Machine-learning estimates, not calculations

- ZrSi₂(001)/Sr₂Nb₅O₉(001) junction: ML-r²SCAN+rVV10 separation work 1.28 J/m^2
- K₂PdCl₆(100)/RuSi(100) junction: ML-r²SCAN+rVV10 separation work 1 J/m^2
- Pt₂Si₃(0001)/Nb₄O₅(201) junction: ML-r²SCAN+rVV10 separation work 1.97 J/m^2
- Im-3m Mo(100) on I-42m Cu2CdGeTe4(110): ML-r²SCAN+rVV10 (remark: this method failed a lab check: work of separation) separation work 3.12 J/m^2
- NiSi(111)/Pt₃Ge₂(100) junction: ML-r²SCAN+rVV10 separation work 3.5 J/m^2
- Ta(110)/cubic ZrO₂(111) junction: ML-r²SCAN+rVV10 (remark: this method failed a lab check: work of separation) separation work 2.21 J/m^2
- Ti₃AlC₂(0001)/SrCN₂(01-12) junction: ML-r²SCAN+rVV10 (remark: this method failed a lab check: work of separation) separation work 1.38 J/m^2
- I4/mcm W5Si3(110) on P3221 SiO2(10-11): ML-r²SCAN+rVV10 (remark: this method failed a lab check: work of separation) separation work 2.69 J/m^2